Estimates for ideal, clean interfaces

surrogate r²SCAN+rVV10 predicts that the tetragonal Mn2Au (110)/tetragonal Co2B (211) interface has a work of separation per unit area of 3.36 J/m^2.
surrogate r²SCAN+rVV10 gives Fm-3m CeO2(110) on P4mm BaTiO3(100) a work of separation per unit area of 1.96 J/m^2.